Approximate values from a learned model (not calculations):

SmNi(SeO3)2Cl [P-1], at 300 K / ML-r2SCAN+U / isotopically pure lattice thermal conductivity 1.58 W/(m·K)
BaHfN2 [Cmce], at 300 K / ML-r2SCAN / isotopically pure lattice thermal conductivity 3.7 W/(m·K)
WN2 [P-6m2], for T = 300 K / ML-r2SCAN / isotopically pure lattice thermal conductivity 248 W/(m·K)
ordered Ba0.5Sr0.5MgOSe [P3m1], for T = 300 K / ML-r2SCAN / isotopically pure lattice thermal conductivity 4.8 W/(m·K)
CaZn2Sb2 [P-3m1], for T = 300 K / ML-r2SCAN / isotopically pure lattice thermal conductivity 3.3 W/(m·K)
AgRhO2 [R-3m] / ML-r2SCAN / average lattice thermal conductivity κ_L at room temperature without isotope scattering (Boltzmann transport equation, r2SCAN) 63 W/(m·K)
ordered Mg0.5Hg0.25Cd0.25S [P-42m] / ML-r2SCAN / average lattice thermal conductivity κ_L at room temperature without isotope scattering (Boltzmann transport equation, r2SCAN) 3.5 W/(m·K)
Li2HgGeO4 [I-42m] / ML-r2SCAN+rVV10 / average lattice thermal conductivity κ_L at room temperature without isotope scattering (Boltzmann transport equation, r2SCAN) 4.0 W/(m·K)
KAsP2O8 [P-3] / ML-r2SCAN / average lattice thermal conductivity κ_L at room temperature without isotope scattering (Boltzmann transport equation, r2SCAN) 2.91 W/(m·K)
NaPtAsSeS [P21], at 300 K / ML-r2SCAN+rVV10 / isotopically pure lattice thermal conductivity 1.78 W/(m·K)
CsDyS2 [P63/mmc] / ML-r2SCAN / average lattice thermal conductivity κ_L at room temperature without isotope scattering (Boltzmann transport equation, r2SCAN) 3.7 W/(m·K)
In2Te5 [Cc], for T = 300 K / ML-r2SCAN+rVV10 / isotopically pure lattice thermal conductivity 1.27 W/(m·K)
C13H15NO3 [Cc], for T = 300 K / ML-r2SCAN / isotopically pure lattice thermal conductivity 1.36 W/(m·K)
Co4B6O15 [P2_1/m], for T = 300 K / ML-r2SCAN / isotopically pure lattice thermal conductivity 27.1 W/(m·K)
ordered Cd0.5Zn0.5Cl2 [Pbcn], for T = 300 K / ML-r2SCAN+rVV10 / isotopically pure lattice thermal conductivity 0.87 W/(m·K)
Cs2PdC2 [P-3m1] / ML-r2SCAN / average lattice thermal conductivity κ_L at room temperature without isotope scattering (Boltzmann transport equation, r2SCAN) 4.8 W/(m·K)